Machine-learning estimates, not calculations

1. FeSi-type PdGa(100)/ferroelectric orthorhombic HfO2(100): ML-predicted r2SCAN+rVV10 (remark: this method failed a lab check: work of separation) work of separation W_sep 1.2 J m⁻²
2. fcc Cu(111)/tetragonal PrOI(001): ML-predicted r2SCAN+rVV10 (remark: this method failed a lab check: work of separation) work of separation W_sep 0.4 J m⁻²
3. cubic LiZn(110)/rhombohedral InSe(0001): ML-predicted r2SCAN+rVV10 (remark: this method failed a lab check: work of separation) work of separation W_sep 0.5 J m⁻²
4. I4/mmm SrGa4(103) on Pm-3m Na3OCl(110): ML-predicted r2SCAN+rVV10 (remark: this method failed a lab check: work of separation) work of separation W_sep 0.7 J m⁻²